None of the values below was calculated or measured; each is a machine-learned estimate of what the named method would yield. Some random noise has been added.

In the ML-predicted HSE06 hybrid DFT description of the vacancy-Na pair (Vac_{Al}–Na_{i}) in wurtzite aluminum nitride, the binding energy (positive if they attract) (between neutral defects) is 7.66 eV.
For the E$_{b}$ (neutral pair from neutral constituents, positive = bound) for a Ni–Zn defect pair ($\mathrm{Ni_{Sr}}$–$\mathrm{Zn_{i}}$) in tetragonal strontium titanate, the ML-predicted HSE06 hybrid DFT value is 3.2 eV.
The binding energy (positive if they attract) (between neutral defects) obtained with ML-predicted HSE06 hybrid DFT for a $\mathrm{N_{i}}$-$\mathrm{Mn_{B}}$ pair in h-BN is about 1.9 eV.
For the V_Ga-N_i associate in GaSb, the ML-predicted HSE06 hybrid DFT binding energy (positive if they attract) (between neutral defects) is 1.7 eV.
ML-predicted HSE06 hybrid DFT E<sub>b</sub> for neutral pair from neutral constituents (isolated defects minus complex) for substitutional phosphorus on the aluminum site complexed with substitutional manganese on the lanthanum site in rhombohedral AlLaO<sub>3</sub> (R-3c, #167): about 1.5 eV.
Modelling a Cr interstitial paired with a W interstitial (Cr_i–W_i) in hexagonal BN with ML-predicted HSE06 hybrid DFT, one finds that the Eb (energy cost of separating the pair) for neutral pair from neutral constituents is 1.3 eV.
When the carbon-lanthanum pair (Cᵢ–La_Zn) in B4 zinc(II) oxide is treated with ML-predicted HSE06 hybrid DFT, the pairing energy (isolated defects minus complex) for neutral pair from neutral constituents is 1.2 eV.
In this work, the binding energy (> 0 is attractive) for neutral pair from neutral constituents for As on O's site next to interstitial Sc in MgO (Fm-3m) at the ML-predicted HSE06 hybrid DFT level is 7.2 eV.
With exchange and correlation described by ML-predicted HSE06 hybrid DFT, the Eb (neutral pair from neutral constituents, positive means attraction) for a nearest-neighbor Ru_i–Co_i pair in tungstenite (WS2) (P63/mmc, no. 194) is 0.75 eV.
ML-predicted HSE06 hybrid DFT puts the binding energy (positive if they attract) (between neutral defects) for C on Se's site next to C on Se's site in 2H-WSe2 (P63/mmc) at about 1.2 eV.
Next is Bi on Y's site next to S on O's site in cubic Y2O3 (Ia-3), where ML-predicted HSE06 hybrid DFT puts the association energy (neutral pair from neutral constituents, positive = bound) at 0.50 eV.
Next is H on S's site next to P on S's site in 2H-WS2 (P63/mmc), where ML-predicted HSE06 hybrid DFT puts the binding energy (positive if they attract) (between neutral defects) at 0.7 eV.
Within ML-predicted HSE06 hybrid DFT, the binding energy E_b (neutral pair from neutral constituents, energy cost of separating the pair) for the V_{As}–Nb_{B} center in cubic boron arsenide comes to 4.4 eV.
For a complex of As at the O position and interstitial S in anatase titanium(IV) oxide, we find the ML-predicted HSE06 hybrid DFT pair binding energy (energy released on pairing) for neutral pair from neutral constituents to be 2.3 eV.
ML-predicted HSE06 hybrid DFT binding energy (positive if they attract) (between neutral defects) for a defect pair of a substitutional tellurium impurity at the oxygen site and a substitutional phosphorus impurity at the oxygen site in tetragonal GeO$_2$: 1.01 eV.
For the Si_Ti–Ru_i center in tetragonal TiSrO3 (I4/mcm), we find the ML-predicted HSE06 hybrid DFT binding energy Eb (neutral pair from neutral constituents, energy released on pairing) to be 0.6 eV.
In ML-predicted HSE06 hybrid DFT, the binding energy E_b (positive = bound) for neutral pair from neutral constituents associated with the C-Cu pair (C_i–Cu_Mo) in 2H-molybdenum disulfide (P6_3/mmc, hexagonal) is 2.1 eV.
Property: E_b for neutral defects (energy cost of separating the pair); system: interstitial Al next to interstitial Co in alpha-quartz GeO2 (P3121); ML-predicted HSE06 hybrid DFT value: 1.51 eV.
